Surrogate-model predictions

Calculations on InF3(01-12) (R-3c) with a Ba3SiO5(110) (I4/mcm) overlayer with surrogate r2SCAN+rVV10 yield a work of separation of 2.16 J/m².
With surrogate r2SCAN+rVV10, we obtain for NdCd(111) (Pm-3m) with a ZrMo2(111) (Fd-3m) overlayer a work of separation of 3.93 J/m².
Calculations on LiH(100) (Fm-3m) with a VTc(100) (Pm-3m) overlayer with surrogate r2SCAN+rVV10 (remark: this method failed a lab check: work of separation) yield a work of separation of 1.47 J/m².
Calculations on ScB2(11-20) (P6/mmm) with a HfW2(100) (Fd-3m) overlayer with surrogate r2SCAN+rVV10 yield a work of separation of 5.46 J/m².
Calculations on Ta(110) (Im-3m) with a SiTe2(0001) (P-3m1) overlayer with surrogate r2SCAN+rVV10 yield a work of separation of 2.94 J/m².
Calculations on ThP(100) (Fm-3m) with a VRh3(100) (Pm-3m) overlayer with surrogate r2SCAN+rVV10 yield a work of separation of 3.27 J/m².
Calculations on BaWO4(001) (I41/a) with an InGaAs2(001) (P-4m2) [zincblende (100)] overlayer with surrogate r2SCAN+rVV10 yield a work of separation of 0.73 J/m².
Calculations on Ba2MgWO6(111) (Fm-3m) with a Sn(100) (I41/amd) overlayer with surrogate r2SCAN+rVV10 (remark: this method failed a lab check: work of separation) yield a work of separation of 0.8 J/m².